Properties predicted by machine learning for possibly hypothetical materials

trigonal TaNd3Sr3Si2O14 (P321, trigonal) by ML-r²SCAN → average electron effective mass 2.63 m₀